# Machine-learning estimates for materials that may not exist

ML-r2SCAN+rVV10 with HSE06 band edges predicts that monolayer WSSe (S side down) on Al(111) (remark: this method failed a lab check) has a Schottky barrier Φn of 0.38 eV.